ML-r²SCAN+U predicts that Mg₉Ta₄Ge₃O₃₂ (space group No. 2) has a pressure coefficient of the band gap dE_g/dP of 10 meV/GPa.
ML-hybrid DFT (HSE06) predicts that ThH₂I₂ (space group No. 166) has a predicted smallest direct band-gap energy Eg,dir of 3.36 eV.
ML-DFT (r2SCAN) gives CaSc₁₂Co₆Ge₂ (space group No. 216) an average volume per atom of 18.5 Å^3/atom.
ML-DFT (r2SCAN) predicts that Li20Al5Cu3Pt2 (space group C2/m) has an energy of the lowest-lying plasmon of 10.7 eV.
ML-r²SCAN+rVV10 gives P4/mmm NbIr (100)/C2 Ni₅Ge₃ (100) a shortest nearest-neighbor distance across the interface of 2.37 Å.
ML-DFT (r2SCAN) predicts that Y₂CuSn₆ (space group No. 65) has a DOS(EF) of 0.291 per eV per atom.
ML-r²SCAN+rVV10 and r²SCAN gives La₃CuGeSe₇ (space group No. 173) a strongest IR peak position of 185 cm⁻¹.
ML-DFT (r2SCAN) predicts that CaGe(BO₃)₂ (space group No. 148) has a hole Fröhlich coupling constant of 5.9.